At the ML-r2SCAN+rVV10 with HSE06 band edges level, tetragonal ZnF2(110)/wolframite InNbO4(010) shows a valence offset (film less substrate) of -1.28 eV.